Estimated by a model fitted to DFT

1. monoclinic Hf₂Te(001) on orthorhombic Ca₃Ti₂O₇(100): surrogate r2SCAN+rVV10 (remark: this method failed a lab check: work of separation) ideal work of separation (W_sep) 1.22 J m⁻²